1. trigonal RbKV$_{2}$Te$_{4}$O$_{12}$ in P321: ML-r2SCAN+U cell volume per atom 17 Å3/atom
2. orthorhombic La$_{3}$Cu$_{9}$Mg$_{2}$ in Immm: ML-r2SCAN cell volume per atom 18 Å3/atom